Estimates, from a fitted model

# ML-estimated band-gap energy [eV]; ML-estimated bulk modulus [gigapascals]; ML-estimated Debye temperature [K]; ML-estimated low-frequency dielectric constant
As2 Bi4 O11 = 3.06 80 284 34.7
I1 O2 Sr1 Y1 = 4.86 56 259 13.0
Ho2 P4 S16 Sr3 = 3.14 38 263 10.5
CsCl2Cu3Se5 = 1.46 24 171 10.0
O7 Sr2 Zr2 = 5.28 150 546 31.6
Si0.8Sn0.2 = 0.79 80 441 13.3
Ba3AgAsSe5 = 1.71 38 195 14.5
C1 P2 (Pnnm, orthorhombic) = 1.73 43 490 9.8